Estimates, from a fitted model

For each compound: ML-estimated formation energy [eV/atom]; ML-estimated volume per atom [Å³/atom]; ML-estimated linear thermal expansion coefficient [10⁻⁶/K]; ML-estimated bulk modulus K [GPa]
Fe3Nb4S6 = -1.0, 15.49, 11.0, 131
orthorhombic Sn4Ni [Aea2, no. 41] = -0.15, 22.3, 17.0, 72
Ga11Al2 = -0.04, 18.79, 19.2, 61
BiAg3Se3 = -0.20, 24.1, 17.6, 32.1
Rh2Pd = 0.02, 14.09, 9.4, 241
FeCeO3 = -2.9, 11.97, 10.8, 166
Sn2Sm2S7 = -1.4, 21.9, 12.1, 73
YInCu3Pd = -0.43, 16.15, 15.1, 114